ML-r²SCAN+rVV10 predicts that amorphous Sb11W89 (remark: a learned potential made the glass) has a mean coordination of 12.1.
ML-DFT (r2SCAN) gives amorphous Mn49Co37B14 (remark: a learned potential made the glass) a mean coordination of 12.2.
ML-r²SCAN+rVV10 predicts that amorphous zirconium-carbon-hydrogen (28 at.% Zr, 34 at.% C and 38 at.% H, 1.772 g/cm3) (remark: a learned potential made the glass; the potential biases the coordination) has a mean coordination of 5.0.
ML-r²SCAN+rVV10 predicts that amorphous As47Hf17Se36 (remark: a learned potential made the glass) has a mean coordination of 3.7.
ML-r²SCAN+rVV10 gives amorphous bismuth-silicon-antimony-tellurium (36 at.% Bi, 17 at.% Si, 11 at.% Sb and 36 at.% Te) (remark: a learned potential made the glass) a mean coordination of 3.3.
ML-DFT (r2SCAN) gives molybdenum-nickel-phosphorus metallic glass (69 at.% Mo, 15 at.% Ni and 16 at.% P) (remark: a learned potential made the glass) a mean coordination of 12.3.
ML-r²SCAN+rVV10 predicts that amorphous Ag48S36Ge16 (remark: a learned potential made the glass) has a mean coordination of 5.5.
ML-r²SCAN+rVV10 gives a-Si<sub>0.671</sub>C<sub>0.241</sub>N<sub>0.089</sub>:H (21 at.% H, 2.066 g/cm3) (remark: a learned potential made the glass; the potential biases the coordination) a mean coordination of 3.8.
ML-DFT (r2SCAN) predicts that zirconium-iron-hafnium metallic glass (55 at.% Zr, 38 at.% Fe and 7 at.% Hf) (remark: a learned potential made the glass) has a mean coordination of 12.4.
ML-DFT (r2SCAN) gives nickel-molybdenum-aluminum metallic glass (62 at.% Ni, 23 at.% Mo and 15 at.% Al) (remark: a learned potential made the glass) a mean coordination of 12.3.
ML-r²SCAN+rVV10 predicts that amorphous cobalt-lanthanum-boron (34 at.% Co, 22 at.% La and 44 at.% B, 2.027 g/cm3) (remark: a learned potential made the glass; the potential biases the coordination) has a mean coordination of 7.6.
ML-r²SCAN+rVV10 predicts that a-C:H (17 at.% H, 2.277 g/cm3) (remark: a learned potential made the glass; the potential biases the coordination) has a mean coordination of 3.2.
ML-r²SCAN+rVV10 predicts that amorphous arsenic-antimony-tellurium (76 at.% As, 7 at.% Sb and 17 at.% Te) (remark: a learned potential made the glass) has a mean coordination of 2.8.
ML-r²SCAN+rVV10 predicts that amorphous gallium-silicon-antimony (15 at.% Ga, 77 at.% Si and 8 at.% Sb) (remark: a learned potential made the glass) has a mean coordination of 5.2.
ML-DFT (r2SCAN) predicts that iron-germanium-silicon-phosphorus metallic glass (75 at.% Fe, 4 at.% Ge, 12 at.% Si and 9 at.% P) (remark: a learned potential made the glass) has a mean coordination of 12.2.
ML-r²SCAN+rVV10 predicts that amorphous gallium-germanium-tellurium-selenium (5 at.% Ga, 20 at.% Ge, 65 at.% Te and 10 at.% Se) (remark: a learned potential made the glass) has a mean coordination of 2.6.